According to ML-r²SCAN+U and HSE06, SrCoSi2F12 (P21/m) has an electronic part of the relative permittivity (εel) of 2.02.
According to ML-HSE, Cr₂GaAgTe₂S₆ (P3̄, #147) has an electronic part of the relative permittivity (εel) of 9.7.
At the ML-HSE level, Mg₃Ti₂ZrN₆ (C2/m, #12) shows an electronic part of the relative permittivity (εel) of 8.1.
According to ML-HSE, CuPdGe₂F₁₁ (C2/m, #12) has an electronic part of the relative permittivity (εel) of 2.54.